Formula & Space group & System & Method & Remark & (0/−) thermodynamic transition level above the valence band edge [eV] \\
\hline
ordered Al0.75In1.25O3 & Ia-3d, no. 230 & manganese substituting for aluminum & ML-r²SCAN with HSE06 band edges & further charges may be stable & 2.7 \\